Estimated by a model fitted to DFT

surrogate HSE06 predicts that the Li-C pair (Li_Al–Cᵢ) in α-Al₂O₃ (remark: shallow levels aren't counted) has an ε(0/-) − E_v of 3.66 eV.
surrogate HSE06 gives N on O's site next to Ti on In's site in bixbyite In2O3 (Ia-3) (remark: shallow levels aren't counted) an ε(3+/2+) − E_v of 1.17 eV.
ML-estimated HSE06 gives the Se-Fe pair (Se_P–Feᵢ) in zinc-blende InP (F4̄3m, No. 216) (remark: shallow levels aren't counted) an ε(2+/+) − E_v of 0.57 eV.
ML-HSE06 gives the Cl-Li pair (Clᵢ–Liᵢ) in diamond cubic Si (remark: shallow levels aren't counted) an ε(2+/+) − E_v of 0.67 eV.
ML-predicted HSE06 predicts that the As-Sb pair (As_N–Sb_Al) in 2H-AlN (remark: shallow levels aren't counted) has an ε(0/-) − E_v of 5.24 eV.
ML-HSE06 gives Ca on B's site next to O on As's site in cubic BAs (F-43m) (remark: shallow levels aren't counted) an ε(0/-) − E_v of 1.26 eV.
estimated HSE06 gives the Li-Ta pair (Li_Hf–Ta_Hf) in monoclinic HfO₂ (remark: shallow levels aren't counted) an ε(2-/3-) − E_v of 5.27 eV.
ML-HSE06 gives the Ga-Cu pair (Ga_Ti–Cuᵢ) in rutile TiO₂ (remark: shallow levels aren't counted) an ε(2+/+) − E_v of 0.37 eV.
ML-estimated HSE06 predicts that I on O's site next to interstitial vanadium (V, which isn't a vacancy) in rutile GeO2 (P42/mnm) (remark: shallow levels aren't counted) has an ε(4+/3+) − E_v of 1.58 eV.
ML-estimated HSE06 gives the Cu-Cu pair (Cuᵢ–Cuᵢ) in C (Fd3̄m, No. 227) (remark: shallow levels aren't counted) an ε(0/-) − E_v of 5.08 eV.
ML-estimated HSE06 gives interstitial F next to interstitial Mn in monoclinic ZrO2 (P21/c) (remark: shallow levels aren't counted) an ε(3+/2+) − E_v of 1.23 eV.
estimated HSE06 gives Ag on Zr's site next to a vacancy of Zr in ZrSiO4 (I41/amd) (remark: shallow levels aren't counted) an ε(-/2-) − E_v of 1.88 eV.
ML-estimated HSE06 predicts that the Al-B pair (Al_Sn–B_Sn) in rutile SnO₂ (remark: shallow levels aren't counted) has an ε(0/-) − E_v of 1.31 eV.
ML-HSE06 predicts that the Li-Mn pair (Liᵢ–Mnᵢ) in β-Si₃N₄ (P6₃/m, No. 176) (remark: shallow levels aren't counted) has an ε(0/-) − E_v of 4.85 eV.
ML-HSE06 predicts that the Ga-Ge pair (Ga_Hf–Ge_Zr) in HfZrO₄ (Pc, No. 7) (an ordered alloy) (remark: shallow levels aren't counted) has an ε(+/0) − E_v of 0.74 eV.
ML-estimated HSE06 gives the F-Li pair (F_S–Liᵢ) in 2H-MoS₂ (P6₃/mmc, No. 194) (remark: shallow levels aren't counted) an ε(+/0) − E_v of 0.71 eV.